Surrogate-model predictions

## beta-Si3N4, complex of Ge at a Si site and a Na_Si substitution
estimated HSE06 results
E_B (neutral): 0.21 eV

## GeO2, -1 state of interstitial Br, rutile
surrogate r2SCAN results
migration energy: 0.52 eV

## Cu2O in Pn-3m, P in interstitial configuration in charge state +1, cuprite
estimated r2SCAN results
activation energy for migration: 0.86 eV

## crystalline InGaZnO4, with Ga and Zn ordered in rows, Zn_Ga substitutional defect as a nearest neighbour of the Re_Ga substitutional defect
estimated HSE06 results
remark: shallow levels aren't counted
+1/0 thermodynamic level (from VBM): 2.63 eV

## 4H-SiC, Pd on the Si site next to a Ni atom at an interstitial site
ML-estimated HSE06 results
binding energy associated with Pd_Si(0) + Ni_i(+1) → Pd_Si–Ni_i(+1): 0.91 eV

## Si-I, interstitial Cl next to interstitial Na
ML-predicted HSE06 results
remark: shallow levels aren't counted
+1/0 ionization level above the VBM: 0.86 eV

## hexagonal BN, Si occupying one N site directly beside Sn substituting for B
ML-estimated HSE06 results
binding energy in the neutral charge state: 3.66 eV

## tetragonal rutile SnO2, In on Sn's site next to Mg on Sn's site
estimated HSE06 results
binding energy (positive if they attract) (In_Sn(-1) + Mg_Sn(0) → In_Sn–Mg_Sn(-1)): 0.55 eV